crystal & symmetry & system & method & remark & result \\
\hline
tetragonal SrHCl(001)/tetragonal BaSrTi$_{2}$O$_{6}$(110) [perovskite (100)] interface & - & - & ML-r²SCAN+rVV10 with HSE06 band edges & - & band offset VBM(film) − VBM(substrate) -0.3 eV \\
BiNiReO$_{6}$ & P312 & - & ML-r²SCAN+U & - & CBM effective mass 0.9 mₑ \\
LaAcAl$_{2}$O$_{6}$(110) surface & Fm-3m & - & ML-r²SCAN & - & E$_{vac}$ − E$_{VBM}$ 6.4 eV \\
BaBi$_{2}$AtO$_{2}$(PO$_{4}$)$_{2}$ & P2$_{1}$/c & - & ML-r²SCAN+U & - & hole effective mass m$_{p}$* 5 mₑ \\
72.4Ta$_{2}$O$_{5}$–15.5TiO$_{2}$–12.1PbO glass (mol%) & - & - & ML-r²SCAN+rVV10 & a learned potential made the glass & mass density 7.3 g/cc \\
MnRe$_{2}$O$_{8}$(11-2) surface & C2/m & from the bulk band edges & ML-r²SCAN & - & E$_{vac}$ − E$_{VBM}$ 7.2 eV \\
a-Al$_{0.6}$Ta$_{0.4}$O$_{1.9}$ gate dielectric on monolayer MoTe$_{2}$ & - & - & ML-r²SCAN with hybrid band edges & a learned potential made the glass; this method failed a lab check & electron barrier height 1.1 eV \\
CaZrO$_{3}$/Sr$_{0.5}$Ca$_{0.5}$Sn$_{0.25}$Ti$_{0.75}$O$_{3}$ heterojunction grown on PbTiO$_{3}$(001) & - & - & an ML model of a dielectric-dependent hybrid with spin–orbit coupling & this method failed a lab check & band offset CBM(second layer) − CBM(first layer) -2.0 eV \\